Machine-learning estimates for materials that may not exist (not first-principles results):

Na2O6PV [P-1, no. 2], (2 2 1) facet
functional: ML-r2SCAN
predicted Eg(surface): 2.8 eV

LaRu3Si2 [C2/m, no. 12]
functional: ML-r2SCAN
−Re(ε)/Im(ε) at a wavelength of 633 nm: 0.0